Surrogate-model predictions for materials that may not exist (not first-principles results)

1. SrAgAs in P6_3/mmc, #194: ML-DFT-r2SCAN mean linear thermal expansion at 300 K 15.5 ppm/K
2. ZrMnAl2 in Cmcm, #63: ML-r2SCAN, quasi-harmonic to first order mean linear thermal expansion at 300 K by r2SCAN 10.5 10⁻⁶/K
3. Zr5Hg3 in P4/mmm, #123: ML-r2SCAN, quasi-harmonic to first order mean linear thermal expansion at 300 K by r2SCAN 9.8 10⁻⁶/K
4. LaGa2P3 in Cmcm, #63: ML-DFT-r2SCAN mean linear thermal expansion at 300 K 9.9 ppm/K
5. Aurivillius-phase SrBi2Nb2O9 in Cmc2_1, #36: ML-DFT-r2SCAN mean linear thermal expansion at 300 K 10.5 ppm/K
6. Tl2Te2Se3 in C2/m: ML-r2SCAN+rVV10, quasi-harmonic to first order mean linear thermal expansion at 300 K by r2SCAN 24.1 10⁻⁶/K
7. ZrNi4Ga in F-43m: ML-DFT-r2SCAN mean linear thermal expansion at 300 K 12.0 ppm/K
8. Cd7ZnTe8 in F-43m: ML-r2SCAN+rVV10 mean linear thermal expansion at 300 K 5.2 ppm/K